Surrogate-model predictions

Task: estimate the estimated HSE06 result for the complex formed by substitutional Hf on the C site and a Si monovacancy in 4H-carborundum [P6$_3$mc, No. 186].
Answer: E$_{bind}$ (neutral pair from neutral constituents, positive if bound) 5.15 eV

Task: estimate the ML-predicted HSE06 result for Li on Al's site next to interstitial Na in alpha-Al2O3 [R-3c].
Answer: E$_{bind}$ (Fermi energy at mid-gap, positive if bound) 1.48 eV

Task: estimate the ML-HSE06 result for Be on Hf's site next to La on Hf's site in monoclinic HfO2 [P21/c] (remark: shallow levels aren't counted).
Answer: transition level ε(+2/+1) measured down from the CBM 5.53 eV

Q: What does ML-estimated HSE06 give for the complex formed by substitutional Cd on the Ga site and the Na interstitial in hexagonal gallium mononitride?
A: The E$_{bind}$ (neutral pair from neutral constituents, positive if bound) is 3.36 eV.

Q: What does surrogate HSE06 give for Pt on Si's site next to interstitial Fe in diamond cubic Si [Fd-3m]?
A: The E$_{bind}$ (Fermi energy at the conduction band edge, positive if bound) is 0.91 eV.

Task: estimate the ML-estimated HSE06 result for Bi migration by the interstitial mechanism in ZrO2 [P21/c] (monoclinic, charge +1).
Answer: migration barrier 2.19 eV